Pd(001) on PtSi(011) (MnP structure) by ML-r²SCAN+rVV10 (remark: this method failed a lab check) => ideal work of separation (W_sep) 3.8 J/m2
LaAl0.25Lu0.75O3/KTa0.25Sb0.75O3 heterostructure, (001) orientation, at the in-plane lattice constant of SrTiO3 by an ML model of a dielectric-dependent hybrid + SOC (remark: this method failed a lab check) => valence band offset Ev(LaAl0.25Lu0.75O3) − Ev(KTa0.25Sb0.75O3) 1.2 eV